Formula & Space group & Case & Functional & Remark & Result \\
\hline
BaAs₅Se₈ & #82 & - & ML-r2SCAN+rVV10 & - & shear modulus 7.1 GPa \\
TiW₁₅Mn₄₈ & #42 & - & ML-r2SCAN meta-GGA & - & bulk modulus 121 GPa \\
CaAuGaO4 & R3m & - & ML-r2SCAN+U and HSE06 & - & electronic permittivity 4.18 \\
bilayer Al2SbSe2 & - & - & ML-r2SCAN+rVV10 & this method failed a lab check & work of separation 0.248 J/m² \\
LiTl₃U₃S₈ & #166 & Pb substitutional on Tl, Δμ at the growth limit of lowest defect ΔHf & ML-r2SCAN+rVV10 with HSE06 band edges & further charges may be stable & formation energy with Fermi level in mid gap 0.42 eV \\
KLaW₂O₈ & #12 & - & ML-r2SCAN meta-GGA & - & electronic permittivity by r2SCAN 3.86 \\
Te₀.₇₃Fe₀.₂₇ glass & - & - & ML-r2SCAN+rVV10 & a learned potential made the glass & Young's modulus 24.1 GPa \\
Hf5Al2Ga3Co2Ni6 & Pca21 & - & ML-r2SCAN meta-GGA & - & formation energy -0.57 eV per atom \\
SbTe & #194 & - & ML-r2SCAN meta-GGA & - & bulk modulus 31.3 GPa \\
Sr₃Ga₈PbI₈Br₂₄ & #2 & - & ML-r2SCAN+U+rVV10 & - & hole mass 7.8 m_e \\
(101̄0) In₄SnBi surface & #194 & - & ML-r2SCAN meta-GGA & - & work function 3.97 eV \\
Ca₂Ti₃O₈ & #12 & Al substitutional on Ti, Δμ at the growth limit of lowest defect ΔHf & ML-r2SCAN with HSE06 band edges & further charges may be stable & formation energy with Fermi level in mid gap 0.60 eV \\
SrNaMgS₃ & #63 & T = 300 K & ML-r2SCAN meta-GGA & - & isotopically pure lattice thermal conductivity 1.64 W/(m K) \\
Rb₂CaPaS₄ & #10 & - & ML-HSE06 hybrid DFT & - & predicted band gap 2.13 eV \\
BaF₂ (110) [Fm3̄m] deposited on GdGaO₃ (100) [Pnma] & - & - & ML-r2SCAN+rVV10 with HSE06 band edges & 4f levels left out & valence offset (film less substrate) -2.24 eV \\
Rh₂IrSn & #59 & - & ML-r2SCAN meta-GGA & - & formation energy -0.20 eV per atom \\